ML estimates for materials that may not exist (not first-principles results)

With ML-r²SCAN+rVV10 with HSE06 band edges, we obtain for cubic MgAu(110)/cubic GaN(100) (remark: this method failed a lab check) a φBn of 1.07 eV.

Calculations on hexagonal Ho(10-11)/orthorhombic CaBr₂(100) with ML-r²SCAN+rVV10 with HSE06 band edges (remark: this method failed a lab check; 4f levels left out) yield a φBn of 1.50 eV.

Calculations on tetragonal TiAl(001)/orthorhombic Ca₂Ge(100) with ML-r²SCAN+rVV10 with HSE06 band edges (remark: this method failed a lab check) yield a φBn of 0.09 eV.

Calculations on tetragonal Ti₂N(110)/tetragonal BaWO₄(101) with ML-r²SCAN+rVV10 with HSE06 band edges (remark: this method failed a lab check) yield a φBn of 0.62 eV.